Neural-network predictions for real and hypothetical materials.

| crystal | space group | theory | DOS at E$_F$ with SOC [per eV per atom] |
|---|---|---|---|
| BaSb$_2$ | Cmcm | ML-r2SCAN+rVV10 | 0.26 |